Surrogate-model predictions

ML-HSE06 gives the interstitial Zr atom with charge +4 in LaAlO3 (R-3c) (rhombohedral) a long-range migration barrier of 2.83 eV.

surrogate HSE06 predicts that the Ba_Si-Si_i pair in silicon (remark: shallow levels aren't counted) has an energy of the +1/0 transition below the conduction band bottom of 0.6 eV.

ML-HSE06 predicts that the nearest-neighbour configuration of one Mg atom in place of a host Al atom and the Cl-on-As substitution in zinc-blende AlAs (remark: shallow levels aren't counted) has a charge transition level (+1/0) below the conduction band minimum of 0.38 eV.

ML-predicted HSE06 predicts that Ca on Ga's site next to La on Ga's site in beta-Ga2O3 (remark: shallow levels aren't counted) has a thermodynamic charge transition level (+1/0) from the valence band of 0.59 eV.

ML-predicted HSE06 predicts that the first-neighbour pair formed by the Mg vacancy and Lu on the Mg sublattice in rock-salt MgO (remark: shallow levels aren't counted) has a transition level above valence band (+1/0) of 0.41 eV.

surrogate r2SCAN gives vacancy-mediated Ta_N (V_N partner) in TiN (Fm-3m) (rock-salt) a migration energy of 3.95 eV.

ML-HSE06 predicts that B on Hf's site next to a vacancy of Hf in polar orthorhombic HfO2 (remark: shallow levels aren't counted) has a transition level for -1/-2 relative to the VBM of 1.9 eV.

ML-predicted HSE06 predicts that P on Zn's site next to interstitial Co in InGaZnO4 (P2/m) (an ordered alloy) (remark: shallow levels aren't counted) has a +2/0 transition level relative to the CBM (downward) of 0.03 eV.

ML-r2SCAN predicts that Cr(i)(0) in Si2N2O (orthorhombic) has an activation energy for migration of 0.29 eV.

ML-estimated HSE06 gives an extra C atom between lattice sites as a nearest neighbour of Sc substituting for Ga in wurtzite GaN a binding energy (positive if they attract) (Sc_Ga(0) + C_i(0) → Sc_Ga–C_i(0)) of 0.48 eV.

estimated HSE06 predicts that a complex of Mg substituting for Zn and one N atom in place of a host O atom at nearest-neighbour separation in wurtzite ZnO (P63mc) (remark: shallow levels aren't counted) has a transition level for 0/-1 relative to the VBM of 1.56 eV.

ML-HSE06 gives a gallium atom occupying an oxygen site paired with tungsten substituting for zirconium in monoclinic ZrO2 an association energy for Ga_O(0) + W_Zr(+2) → Ga_O–W_Zr(+2) of 1.31 eV.